According to ML-r²SCAN, Gd₂NbIn₂BO₁₀ (space group Imma, No. 74) has a m_h* of 2.15 mₑ.
At the ML-r²SCAN level, a (102) slab of Bi₂GaSi (space group P4/mmm, No. 123) shows a r²SCAN adsorption energy of O of -0.58 eV.
At the ML-HSE06 level, Ge₁₄H₁₃BrV₂OS (space group P1̄, No. 2) shows a predicted energy gap of 1.63 eV.
According to ML-r2SCAN+rVV10 with HSE06 band edges, I4/mmm WSi2(110) on C2/m Zn2V2O7(021) (remark: this method failed a lab check) has a φ_Bn of 0.39 eV.
At the ML-r2SCAN+rVV10 level, a (110) slab of Ba₄TeSe₂S (space group Imma, No. 74) (from the bulk band edges) shows an ionization potential of 4.59 eV.
At the ML-HSE06 level, amorphous 31La₂O₃–59.2SiO₂–9.9Sc₂O₃ (mol%) (remark: a learned potential made the glass) shows a predicted bandgap energy with band tails included of 5.67 eV.
At the ML-r²SCAN level, CaY3ZrAl3Pt4 (space group P63mc) shows a K_0 of 101 GPa.
At the ML-r2SCAN+rVV10 level, bilayer ZnBr₂ (remark: this method failed a lab check) shows a work of adhesion of 0.189 J m-2.
According to ML-r²SCAN, ZnGaClO₆ (space group P312, No. 149) has a m_h* of 2.63 mₑ.
According to ML-HSE06, ZnLaMnSbO₆ (space group Pc, No. 7) has a predicted energy gap of 2.80 eV.
At the ML-r2SCAN+rVV10 with HSE06 band edges level, an Ag(001) coating on YAlO₃(001) (orthorhombic perovskite type) shows a φ_Bn of 3.55 eV.
At the ML-r²SCAN level, a (210) slab of NbVP (space group Pnma, No. 62) shows a work function φ of 4.26 eV.